Formula  Functional  Interface energy [J/m^2]
HfH2 on top of ZnTe (001)  ML-r2SCAN  0.85
AuCu on top of Si (110)  ML-r2SCAN  0.67
Ca5Au2 on top of 3C-SiC (110)  ML-r2SCAN  1.64
Hf5Si3 on top of SiGe (001)  ML-r2SCAN  0.94
MoNi4 on top of AlP (001)  ML-r2SCAN  0.56
TaGe2 on GaP(001)  ML-r2SCAN  1.18
Ti2Cu3 on top of Ga2AsP (110)  ML-r2SCAN  -0.18
NiZn on top of AlAs (001)  ML-r2SCAN  0.98
TiIr on top of α-Ga2O3 (0001)  ML-r2SCAN  -1.71
Fe3Si on top of InGaAs2 (001)  ML-r2SCAN  1.96
Y5Ge3 on top of AlGaSb2 (110)  ML-r2SCAN  -0.26
Ru2P on top of β-Ga2O3 (001)  ML-r2SCAN  1.66
Hf2Ga on top of CdSe (0001)  ML-r2SCAN  -0.31
TaRu on top of GaN (10-10)  ML-r2SCAN  0.94
RhBi on GaP(001)  ML-r2SCAN  0.60
Ta5Si3 on top of F-terminated diamond (111)  ML-r2SCAN  -3.09
ScNi on top of Ga2AsP (110)  ML-r2SCAN  -0.77
MoP on Ge(110)  ML-r2SCAN  1.35
MgIn on top of Si (001)  ML-r2SCAN  0.77
Ti5Ge3 on β-Ga2O3(100)  ML-r2SCAN  -1.85
CrSi on top of Si (111), with interfacial Mg  ML-r2SCAN  1.12
YSi on top of BAs (110)  ML-r2SCAN  -0.22
Ag3Sb on top of GaAs (001)  ML-r2SCAN  0.65
LaPd5 on top of H-terminated diamond (110)  ML-r2SCAN  -0.04